Estimated by a model fitted to DFT

{"compound": "Cmcm titanium disilicide (001)/P6₃/mmc osmium(10-11)", "method": "surrogate r²SCAN+rVV10", "work of separation [J/m²]": 4.97}
{"compound": "I4₁md tantalum phosphide (001)/Pm-3m TmAu(100)", "method": "surrogate r²SCAN+rVV10", "work of separation [J/m²]": 3.76}
{"compound": "Fm-3m tantalum nitride (100)/Imm2 Cu₂SnTe₃(010)", "method": "surrogate r²SCAN+rVV10", "work of separation [J/m²]": 0.99}
{"compound": "Na(110) on CaZrO3(001) (orthorhombic perovskite structure)", "method": "surrogate r²SCAN+rVV10", "remark": "this method failed a lab check: a work of adhesion's change between two substrates", "work of separation [J/m²]": 0.62}
{"compound": "Fm-3m K₂Pt(111)/R-3c indium fluoride (0001)", "method": "surrogate r²SCAN+rVV10", "work of separation [J/m²]": 1.05}
{"compound": "Pb(111) on ZrO2(210) (polar orthorhombic hafnia structure)", "method": "surrogate r²SCAN+rVV10", "remark": "this method failed a lab check: a work of adhesion's change between two substrates", "work of separation [J/m²]": 0.6}
{"compound": "Pm-3m SmRh(110) on Cmcm Sr3Sn2O7(100)", "method": "surrogate r²SCAN+rVV10", "remark": "this method failed a lab check: work of separation", "work of separation [J/m²]": 1.57}
{"compound": "P63/mmc RhTe(10-10) on F-43m InP(110)", "method": "surrogate r²SCAN+rVV10", "remark": "this method failed a lab check: work of separation", "work of separation [J/m²]": 1.29}